Estimated by a model fitted to DFT

According to estimated r²SCAN+rVV10, the P212121 BeO2H2(011)/I4/mcm SrS2(001) interface has a work of separation of 0.56 J/m². According to estimated r²SCAN+rVV10, Na(110) on CaTiO3(100) (orthorhombic perovskite structure) (remark: this method failed a lab check: a work of adhesion's change between two substrates) has a work of separation of 0.76 J/m². At the estimated r²SCAN+rVV10 level, the P6/mmm NbAu2(10-11)/Fd-3m Mg2GeO4(110) interface (remark: this method failed a lab check: work of separation) shows a work of separation of 2.01 J/m². At the estimated r²SCAN+rVV10 level, Pb(001) in contact with rutile-structured GeO2(100) (remark: this method failed a lab check: a work of adhesion's change between two substrates) shows a work of separation of 0.47 J/m². According to estimated r²SCAN+rVV10, the Pm-3n Nb3Ge(100)/P4/nmm CaHCl(001) interface (remark: this method failed a lab check: work of separation) has a work of separation of 0.65 J/m². According to estimated r²SCAN+rVV10, the I41/amd YSi2(001)/Fd-3m HfMo2(100) interface has a work of separation of 4.61 J/m². According to estimated r²SCAN+rVV10, Pd(001) in contact with KBr(001) (remark: this method failed a lab check: a work of adhesion's change between two substrates) has a work of separation of 0.64 J/m². At the estimated r²SCAN+rVV10 level, Fdd2 PtF4(110) on P42/mnm MgF2(110) shows a work of separation of 0.57 J/m². According to estimated r²SCAN+rVV10, the Pm-3m TiRe(111)/P42/mnm RuO2(100) interface has a work of separation of 5.39 J/m². According to estimated r²SCAN+rVV10, Li(110) in contact with corundum-structured Ga2O3(0001) (remark: this method failed a lab check: a work of adhesion's change between two substrates) has a work of separation of 2.57 J/m². At the estimated r²SCAN+rVV10 level, the P-3m1 Ta2C(0001)/Fm-3m Pd(111) interface shows a work of separation of 5.67 J/m². At the estimated r²SCAN+rVV10 level, I4/mcm Nb5Si3(101) on R-3m RbTmO2(0001) (remark: this method failed a lab check: work of separation) shows a work of separation of 0.47 J/m². At the estimated r²SCAN+rVV10 level, Pm-3m YPt3(111) on P63/mmc Re(0001) shows a work of separation of 3.93 J/m². According to estimated r²SCAN+rVV10, the P63/mcm Sc5Si3(10-10)/Im-3m Nb(110) interface has a work of separation of 3.86 J/m². According to estimated r²SCAN+rVV10, Pnma PtSi(100) on C2/m MnPS3(001) (remark: this method failed a lab check: work of separation) has a work of separation of 0.6 J/m². According to estimated r²SCAN+rVV10, the I41/amd Sn(100)/P6/mmm TaB2(10-11) interface has a work of separation of 1.5 J/m². At the estimated r²SCAN+rVV10 level, R-3m PdCoO2(01-12) on I4/mcm Pt3Ge(211) shows a work of separation of 1.94 J/m². At the estimated r²SCAN+rVV10 level, the Amm2 BaTiO3(010)/R-3 BiI3(01-12) interface shows a work of separation of 0.5 J/m². According to estimated r²SCAN+rVV10, the I4/mcm Hf2Si(001)/Fm-3m Ir(110) interface has a work of separation of 6.02 J/m². At the estimated r²SCAN+rVV10 level, the Imma BaAg2(011)/P-1 Fe3Al2Si3(001) interface (remark: this method failed a lab check: work of separation) shows a work of separation of 2.01 J/m². According to estimated r²SCAN+rVV10, F-43m YNiBi(100) on F-43m Li2AgSb(100) has a work of separation of 1.74 J/m². According to estimated r²SCAN+rVV10, Sr(001) in contact with NaTaO3(001) (remark: this method failed a lab check: a work of adhesion's change between two substrates) has a work of separation of 1.12 J/m². According to estimated r²SCAN+rVV10, the Pm-3m ScPt3(100)/Pm-3m ScPd3(111) interface has a work of separation of 3.51 J/m². According to estimated r²SCAN+rVV10, the Im-3m Fe(110)/P-62m CaAgP(0001) interface (remark: this method failed a lab check: work of separation) has a work of separation of 1.34 J/m². At the estimated r²SCAN+rVV10 level, the Fm-3m Ir(111)/P63mc Ru7B3(0001) interface shows a work of separation of 5.25 J/m². At the estimated r²SCAN+rVV10 level, C2/m Hf2Te(100) on R-3 BiI3(0001) (remark: this method failed a lab check: work of separation) shows a work of separation of 0.74 J/m². According to estimated r²SCAN+rVV10, the Fm-3m HfC(100)/R-3m NaInSe2(11-20) interface (remark: this method failed a lab check: work of separation) has a work of separation of 0.67 J/m². At the estimated r²SCAN+rVV10 level, the Fm-3m Co2MnSi(111)/P-3m1 MgO2H2(0001) interface (remark: this method failed a lab check: work of separation) shows a work of separation of 0.66 J/m². According to estimated r²SCAN+rVV10, the Cmcm ScSi(001)/P63/mmc Co(10-10) interface has a work of separation of 3.16 J/m². According to estimated r²SCAN+rVV10, Fm-3m ThGe(100) on Pm-3m TbZn(111) has a work of separation of 2.11 J/m². At the estimated r²SCAN+rVV10 level, P4/mmm MnPt(110) on P63/mmc MoS2(0001) (remark: this method failed a lab check: work of separation) shows a work of separation of 1.14 J/m². At the estimated r²SCAN+rVV10 level, the Pm-3m HoTl(100)/Pm-3m SrTl(100) interface shows a work of separation of 1.93 J/m².